Hf₂TiB₄ (space group Immm); ML-r2SCAN; shear modulus: 210 GPa